Estimated by a model fitted to DFT

compound & theory & remark & work per unit area to separate the interface into two free surfaces [J/m^2] \\
\hline
C2/c ZrMo2O8(001) on Pnma PrScO3(100) & ML-predicted r²SCAN+rVV10 & - & 1.5 \\
film of CsICl$_2$(11$\bar{2}$0) on RbYS$_2$(0001) & ML-predicted r²SCAN+rVV10 & - & 0.2 \\
film of NiSi(011) on Sr(10$\bar{1}$1) & ML-predicted r²SCAN+rVV10 & - & 2.3 \\
I4/mmm ZrAl3(101) on R-3m RbHoS2(10-14) & ML-predicted r²SCAN+rVV10 & this method failed a lab check: work of separation & 1 \\
film of La$_{10}$Si$_8$O$_3$(10$\bar{1}$0) on Ag(100) & ML-predicted r²SCAN+rVV10 & - & 1.8 \\
film of ScSe(100) on TaN(11$\bar{2}$0) (P$\bar{6}$2m) & ML-predicted r²SCAN+rVV10 & - & 2.3 \\
Cmce CoGe2(201) on P63/mmc V2AlC(0001) & ML-predicted r²SCAN+rVV10 & - & 4.3 \\
Fm-3m Pb(100) on Pbcn W2C(101) & ML-predicted r²SCAN+rVV10 & - & 2.4 \\
film of Nb$_4$N$_5$(001) on SrTe(100) & ML-predicted r²SCAN+rVV10 & this method failed a lab check: work of separation & 1 \\
film of Cu(110) on Zn$_2$SnO$_4$(010) [spinel (110)] & ML-predicted r²SCAN+rVV10 & this method failed a lab check: work of separation & 2.2 \\
Pm-3m YPt3(100) on F-43m InSb(100) & ML-predicted r²SCAN+rVV10 & this method failed a lab check: work of separation & 2.6 \\
film of Ca(100) on TiPtGe(100) & ML-predicted r²SCAN+rVV10 & this method failed a lab check: work of separation & 2.2 \\